Machine-learning estimates, not calculations

Compound & Symmetry & System & Functional & Result \\
\hline
diamond-cubic Ge & - & Bi substituting for Ge next to substitutional Ta on the Ge sublattice & ML-estimated HSE06 & binding energy, neutral complex from neutral partners 0.32 eV \\
wurtzite GaN & - & Nb_Ga-Sr_Ga pair & ML-predicted HSE06 & binding energy (positive if they attract) (Nb_Ga(+1) + Sr_Ga(-1) → Nb_Ga–Sr_Ga(0)) 0.72 eV \\
tungstenite (WS2) & P63/mmc & C_i-H_i complex & ML-estimated HSE06 & pair binding energy for a Fermi level at the valence band's top 1.02 eV \\
β-Ga2O3 & - & C_i-O_i complex & ML-predicted HSE06 & binding energy (positive if they attract) (between neutral defects) 2.39 eV \\
monoclinic ZrO2 & P21/c & S on O's site next to interstitial O & ML-estimated HSE06 & energy lowering upon pairing, S_O(+2) + O_i(0) → S_O–O_i(+2) 2.72 eV \\
zircon-type HfSiO4 & - & Nb on the Si site beside Mg in place of one Hf atom & ML-estimated HSE06 & binding energy in the neutral charge state 4.47 eV \\
polar orthorhombic HfO2 & - & N_i interstitial beside a vacancy on the Hf site & estimated HSE06 & neutral binding energy 5.08 eV \\
quartz-type GeO2 & - & nearest-neighbour configuration of one S atom in place of a host O atom and one Ca atom in place of a host Ge atom & ML-HSE06 & charge-neutral pair binding energy 2.73 eV \\
α-quartz SiO2 & - & Te_O-H_i pair & ML-HSE06 & binding energy for E_F pinned at the conduction band's bottom 0.59 eV \\
α-Al2O3 & - & Y in place of one Al atom beside a Li_Al substitution & estimated HSE06 & binding energy of the +1 complex 0.77 eV \\
4H-SiC & - & nearest-neighbour pair of one Ru atom in place of a host C atom and a vacancy left by a missing C atom & estimated HSE06 & binding energy (attraction positive) for Ru_C(-1) + v_C(0) → Ru_C–v_C(-1) 2.97 eV \\
wurtzite AlN & P63mc & Sb on Al's site next to Sn on Al's site & estimated HSE06 & binding energy (positive if they attract) (Sb_Al(-1) + Sn_Al(-1) → Sb_Al–Sn_Al(-2)) 0.62 eV \\
wurtzite ZnO & P63mc & nearest-neighbor pair of Na replacing a Zn atom and Be on the Zn site & estimated HSE06 & charge-neutral pair binding energy 0.99 eV \\
c-Si & - & complex formed by cobalt at an interstitial site and vanadium at an interstitial site & ML-HSE06 hybrid DFT & binding energy (positive if they attract) (Fermi level at the valence band's top) -0.37 eV \\
zinc-blende ZnSe & - & Ta-on-Zn substitution and one As atom in place of a host Se atom side by side & ML-predicted HSE06 & defect-pair binding energy for As_Se(-1) + Ta_Zn(+1) → As_Se–Ta_Zn(0) 0.76 eV \\
zinc-blende GaSb & F-43m & complex of one Ni atom in an interstitial position and one Se atom in place of a host Sb atom at nearest-neighbour separation & ML-estimated HSE06 & charge-conserving binding energy for Se_Sb(+1) + Ni_i(0) → Se_Sb–Ni_i(+1) 0.06 eV \\